Surrogate-model predictions for materials that may not exist:

[ML-HSE06] AsF3 (Pna21, orthorhombic): predicted band gap Eg = 6.9 eV
[ML-r2SCAN] Na2B3S (P4mm, tetragonal): incompressibility = 58 GPa
[ML-r2SCAN+rVV10] vanadium nitride (100)/1L tin selenide contact: unrelaxed interfacial cleavage energy = 0.7 J m-2
[ML-r2SCAN+rVV10] orthorhombic ditungsten carbide (010) with a cubic ZrRu (110) overlayer (remark: this method failed a lab check): work of separation = 4.8 J m-2